Estimated by a model fitted to DFT

1. I41/amd CaCrO4(100) on P21/c NdPO4(001): ML-predicted r2SCAN+rVV10 work of separation 1.08 J/m²